Predictions of a model fitted to DFT for possibly hypothetical materials:

We ran ML-HSE06 + SOC on the In$_{0.1875}$Al$_{0.8125}$As$_{0.375}$P$_{0.625}$–In$_{0.3125}$Al$_{0.6875}$As heterointerface on GaAs$_{0.875}$Sb$_{0.125}$(001) (remark: this method failed a lab check) and found that its valence band offset (first layer relative to the second layer) is -0.4 eV.
We ran ML-HSE06 + SOC on the AlAs–In$_{0.0625}$Al$_{0.3125}$Ga$_{0.625}$P heterointerface on GaAs(001) (remark: this method failed a lab check) and found that its valence band offset (first layer relative to the second layer) is -0.1 eV.
We ran ML-HSE06 + SOC on the AlAs$_{0.25}$Sb$_{0.75}$–Hg$_{0.4375}$Cd$_{0.5}$Mg$_{0.0625}$Se heterointerface on InP(001) (remark: this method failed a lab check) and found that its valence band offset (first layer relative to the second layer) is 0.8 eV.
When InAs/In0.75Al0.25As0.9375Sb0.0625 on InP(001) is calculated with ML-HSE06 + SOC (remark: this method failed a lab check), the valence band offset (first layer relative to the second layer) is 0.1 eV.
We ran ML-HSE06 + SOC on the Hg$_{0.5}$Cd$_{0.5}$Se–ZnSe$_{0.375}$Te$_{0.625}$ heterointerface on InP(001) (remark: this method failed a lab check) and found that its valence band offset (first layer relative to the second layer) is -0.2 eV.
When the InAs$_{0.375}$P$_{0.625}$–In$_{0.3125}$Al$_{0.25}$Ga$_{0.4375}$As$_{0.75}$Sb$_{0.25}$ heterointerface on GaSb(110) is calculated with ML-HSE06 + SOC (remark: this method failed a lab check), the valence band offset (first layer relative to the second layer) is -0.4 eV.
We ran ML-HSE06 + SOC on In0.25Ga0.75Sb/In0.125Al0.875As0.0625Sb0.9375 on MgSe0.1875Te0.8125(110) (remark: this method failed a lab check) and found that its valence band offset (first layer relative to the second layer) is 0.4 eV.
We ran ML-HSE06 + SOC on the GaAs$_{0.5}$Sb$_{0.5}$–InAs$_{0.125}$P$_{0.875}$ heterointerface on InP(001) (remark: this method failed a lab check) and found that its valence band offset (first layer relative to the second layer) is 0.7 eV.
When the Zn$_{0.5}$Cd$_{0.5}$Se–In$_{0.5}$Al$_{0.5}$As$_{0.875}$Sb$_{0.125}$ heterointerface on InAs(001) is calculated with ML-HSE06 + SOC (remark: this method failed a lab check), the valence band offset (first layer relative to the second layer) is -0.7 eV.
We ran ML-HSE06 + SOC on the InP–Hg$_{0.125}$Zn$_{0.875}$Se$_{0.3125}$Te$_{0.6875}$ heterointerface on InP(001) (remark: this method failed a lab check) and found that its valence band offset (first layer relative to the second layer) is -0.4 eV.
We ran ML-HSE06 + SOC on GaAs0.4375Sb0.5625/GaAs0.75P0.25 on AlAs0.875Sb0.125(001) (remark: this method failed a lab check) and found that its valence band offset (first layer relative to the second layer) is 0.6 eV.
We ran ML-HSE06 + SOC on the Zn$_{0.5}$Cd$_{0.5}$Te–CdSe heterointerface on CdSe$_{0.1875}$Te$_{0.8125}$(001) (remark: this method failed a lab check) and found that its valence band offset (first layer relative to the second layer) is 0.5 eV.
When the MgS$_{0.375}$Se$_{0.625}$–GaAs heterointerface on Al$_{0.5}$Ga$_{0.5}$As(110) is calculated with ML-HSE06 + SOC (remark: this method failed a lab check), the valence band offset (first layer relative to the second layer) is -2.0 eV.
We ran ML-HSE06 + SOC on the In$_{0.125}$Al$_{0.875}$P–In$_{0.25}$Al$_{0.75}$As heterointerface on GaAs(001) (remark: this method failed a lab check) and found that its valence band offset (first layer relative to the second layer) is -0.6 eV.
We ran ML-HSE06 + SOC on the Al$_{0.6875}$Ga$_{0.3125}$As–ZnS$_{0.75}$Se$_{0.25}$ heterointerface on Zn$_{0.5}$Mg$_{0.5}$S(110) (remark: this method failed a lab check) and found that its valence band offset (first layer relative to the second layer) is 1.3 eV.
When the In$_{0.375}$Al$_{0.5}$Ga$_{0.125}$N–Al$_{0.4375}$Ga$_{0.5625}$N heterointerface on GaN(10$\bar{1}$0) is calculated with ML-HSE06 + SOC (remark: this method failed a lab check), the valence band offset (first layer relative to the second layer) is 0.3 eV.